Machine-learning estimates, not calculations

[ML-r2SCAN+rVV10] cubic Cu₃VS₄(100) covered by orthorhombic Gd₃NbO₇(010): work of separation = 0.86 J/m2
[ML-r2SCAN+rVV10] tetragonal Sn(101) covered by TaN(112̄0) (P6̄m2): work of separation = 2.55 J/m2
[ML-r2SCAN+rVV10] F-43m AlP(110) on Fm-3m NaBr(100): work of separation = 0.24 J/m2
[ML-r2SCAN+rVV10] Pm-3m TaIr3(110) on Pm-3n Mo3Ge(110): work of separation = 6.22 J/m2
[ML-r2SCAN+rVV10] cubic Rh(110) covered by hexagonal Hf₅Si₃(101̄0): work of separation = 5.86 J/m2
[ML-r2SCAN+rVV10] tetragonal Mo₂N(100) covered by cubic Ti₃AlC(100): work of separation = 5.25 J/m2
[ML-r2SCAN+rVV10] tetragonal TbVO₄(110) covered by cubic TbZn(110) (remark: this method failed a lab check: work of separation): work of separation = 1.69 J/m2
[ML-r2SCAN+rVV10] TiSi₂(010) (Fddd) covered by hexagonal Pd₂Ge(101̄0): work of separation = 3.04 J/m2
[ML-r2SCAN+rVV10] rhombohedral MoS₂(0001) covered by cubic CaTe(100): work of separation = 0.3 J/m2
[ML-r2SCAN+rVV10] cubic Yb(111) covered by monoclinic TiO(201̄): work of separation = 1.43 J/m2
[ML-r2SCAN+rVV10] cubic Ag(111) covered by tetragonal MoO₂(001): work of separation = 1.27 J/m2
[ML-r2SCAN+rVV10] Rh(111) on SnO₂(110) (remark: this method failed a lab check: a work of adhesion's change between two substrates): work of separation = 1.84 J/m2